Neural-network predictions for possibly hypothetical materials (not first-principles results):

Sr2Zr7O16 in R-3, (0001) surface plane by ML-r2SCAN -> predicted gap at face 4.21 eV